| Compound | Symmetry | System | Method | Surface energy [J m⁻²] |
|---|---|---|---|---|
| monoclinic Pd$_{3}$AuSb(100) surface | C2/c | - | ML-r²SCAN | 1.03 |
| monoclinic Na$_{4}$Ca$_{2}$SiP$_{4}$(33-1) surface | Cc | - | ML-r²SCAN+rVV10 | 0.69 |
| orthorhombic Dy$_{2}$Ta$_{3}$Ge$_{4}$(101) surface | Pnma | - | ML-r²SCAN | 1.71 |
| cubic Ru$_{3}$Ge$_{4}$P$_{3}$(110) surface | Im-3m | - | ML-r²SCAN | 1.37 |
| tetragonal Li$_{3}$Cd$_{4}$AsS$_{8}$(111) surface | P-4 | - | ML-r²SCAN | 0.41 |
| tetragonal MnGaN$_{2}$(112) surface | P-4m2 | - | ML-GGA-PBEsol | 1.48 |
| triclinic Pr$_{2}$SiO$_{4}$(CN$_{2}$) | P-1 | (02-3)-oriented surface | ML-r²SCAN | 0.79 |
| RbNa | P-3c1 | (0001) surface | ML-r²SCAN | 0.11 |